Predictions of a model fitted to DFT for known or invented materials (not simulated directly):

Task: estimate the ML-r²SCAN result for ZnH2F4 in Fddd.
Answer: elastic constant (C66) 17.2 GPa

Q: What does ML-r²SCAN give for Mn2Mg5 in P4/mbm?
A: The elastic constant (C66) is 39.0 GPa.

Q: What does ML-r²SCAN give for AuSbP2 in C2/m?
A: The elastic constant (C66) is 31.4 GPa.

Task: estimate the ML-r²SCAN result for WSnNi2Hf7O16 in Ama2.
Answer: elastic constant (C66) 82.0 GPa

Q: What does ML-r²SCAN give for MgCu4Sc5 in P4/mmm?
A: The elastic constant (C66) is 49.4 GPa.

Task: estimate the ML-r²SCAN result for Hg5O2 in I4/m.
Answer: elastic constant (C66) 7.9 GPa

Task: estimate the ML-r²SCAN result for Cu3GaZr6Hf3P4 in P4mm.
Answer: elastic constant (C66) 103.7 GPa

Q: What does ML-r²SCAN give for Zn2Ni2Sn in C2/m?
A: The elastic constant (C66) is 56.3 GPa.